Estimated by a model fitted to DFT

Crystal, Symmetry, Case, Method, Remark, Result
monoclinic gallium oxide, -, Mo dopant on a Ga site next to a F interstitial defect, ML-HSE, -, pairing energy for Fermi level at the host's own trapped hole's level (energy cost of separating the pair) -0.27 eV
HfO2, Pca21, interstitial Li next to interstitial Ni, ML-estimated HSE, -, pairing energy for (Li_i–Ni_i)^{3+} from Li_i^{+} + Ni_i^{2+} (energy cost of separating the pair) -0.16 eV
BN, F-43m, "Ge migration by the interstitial mechanism, zinc-blende, charge -2", ML-estimated HSE, -, migration barrier 2.42 eV
indium phosphide, -, "C–vacancy pair moving on the P sublattice, q = 0", surrogate r²SCAN, -, migration barrier 2.21 eV
gallium nitride, -, Hf dopant on a Ga site next to a Ga-site vacancy, ML-estimated HSE, shallow levels aren't counted, ε(+/0) − E_v 0.79 eV
zircon-type hafnium silicate, -, In dopant on a Si site next to a Si antisite on the Hf site, surrogate HSE, shallow levels aren't counted, ε(2−/3−) − E_v 5.85 eV
zircon (ZrSiO4), -, Mg dopant on a Zr site next to a Si-site vacancy, ML-HSE, -, pairing energy for (Mg_Zr–V_Si)^{-} from Mg_Zr^{-} + V_Si^{0} (energy cost of separating the pair) 0.97 eV
4H-silicon carbide, -, Sc dopant on a C site next to a Be interstitial defect, estimated HSE, shallow levels aren't counted, ε(2+/+) − E_v 0.63 eV
aluminum arsenide, -, Cd dopant on an Al site next to a Co interstitial defect, ML-HSE, -, pairing energy for neutral pair from neutral constituents (energy cost of separating the pair) 2.5 eV
monoclinic IGZO, P2/m, "Ba dopant on a Zn site next to an Y dopant on an In site, ordered mixed crystal", surrogate HSE, -, pairing energy for Fermi energy at mid-gap (energy cost of separating the pair) 0.09 eV
silicon, -, substitutional Ga impurity next to a substitutional Pd impurity, ML-predicted HSE, -, pairing energy for (Ga_Si–Pd_Si)^{0} from Ga_Si^{-} + Pd_Si^{+} (energy cost of separating the pair) 0.8 eV
bulk 2H-molybdenum disulfide, -, "Br diffusing interstitially, q = +3", ML-estimated r²SCAN, -, migration barrier 0.95 eV
germanium, -, H interstitial defect next to a Ni interstitial defect, ML-HSE, shallow levels aren't counted, E_c − ε(+/−) 0.43 eV
cadmium telluride, -, Ti dopant on a Cd site next to a H interstitial defect, estimated HSE, -, pairing energy for (Ti_Cd–H_i)^{+} from Ti_Cd^{0} + H_i^{+} (energy cost of separating the pair) 0.5 eV
wurtzite AlN, P63mc, Mg on Al's site next to Mo on Al's site, surrogate HSE, -, pairing energy for (Mg_Al–Mo_Al)^{-} from Mg_Al^{-} + Mo_Al^{0} (energy cost of separating the pair) 0.11 eV
zinc oxide, -, In dopant on a Zn site next to a Mn dopant on a Zn site, ML-predicted HSE, shallow levels aren't counted, ε(2+/+) − E_v 0.47 eV